These calculated values have been blurred a little, so none is exact.

Using approximate r²SCAN, we find that the highest saddle-point energy for solute jumps for Ta migration by the vacancy mechanism in Ti (P63/mmc, hcp, on Ti's site, paired with a vacancy of Ti) is about 0.21 eV.
The predicted highest saddle-point energy for solute jumps for S migration by the vacancy mechanism in Si2N2O (Cmc21, orthorhombic, on N's site, paired with a vacancy of N, charge +2) (remark: At the highest saddle the closed shell isn't the lowest electronic state), using approximate r²SCAN, is about 3.51 eV.
The approximate HSE number for the highest saddle-point energy for solute jumps of V_{O}-mediated N_{O} diffusion in Ga₂O₃ (gallia) (C2/m, β-phase, q=+1) is about 2.38 eV.
At the approximate HSE level, the highest saddle-point energy for solute jumps for V_{Zn}-mediated Ni_{Zn} diffusion in ZnO (zinc(II) oxide) (q=-2, unpaired electrons: 2) is 1.0 eV.
Checked the approximate HSE highest saddle-point energy for solute jumps for V_{Ga}-mediated In_{Ga} diffusion in GaN (gallium(III) nitride) (q=-3) and got about 1.85 eV.
Applied to V_{Zr}-mediated Ga_{Zr} diffusion in ZrO₂ (zirconium oxide) (P2₁/c, monoclinic, q=-5) (remark: The guest and the vacancy have formal charges of one sign, so they may repel, and be kept together only by the definition), approximate r²SCAN gives the highest saddle-point energy for solute jumps as 1.77 eV.
According to approximate HSE, the highest saddle-point energy for solute jumps for V_{Si}-mediated S_{Si} diffusion in SiC (carborundum) (P6₃mc, 4H, q=+1, unpaired electrons: 1) equals about 2.1 eV.
The approximate r²SCAN functional places the highest saddle-point energy for solute jumps for vacancy-mediated vanadium diffusion on the Mo sublattice in Mo (molybdenum) at 1.3 eV.
The value we adopt for the approximate r²SCAN highest saddle-point energy for solute jumps of V_{Al}-mediated Zr_{Al} diffusion in AlAs (aluminium arsenide) (q=-2) is 0.78 eV.
Turning to V_{Ir}-mediated In_{Ir} diffusion in Ir (iridium), the approximate r²SCAN highest saddle-point energy for solute jumps amounts to about 1.0 eV.
According to approximate r²SCAN, the highest saddle-point energy for solute jumps for V_{Zn}-mediated Al_{Zn} diffusion in ZnS (zinc(II) sulfide) (F-43m, zinc-blende, q=-1) equals about 2.10 eV.
For V_{N}-mediated S_{N} diffusion in TaN (tantalum mononitride) (P-6m2, WC-type), approximate r²SCAN gives the highest saddle-point energy for solute jumps as about 4.76 eV.
For a system consisting of Ti migration by the vacancy mechanism in GaN (P63mc, wurtzite, on Ga's site, paired with a vacancy of Ga, charge -2), the approximate HSE highest saddle-point energy for solute jumps is 1.35 eV.
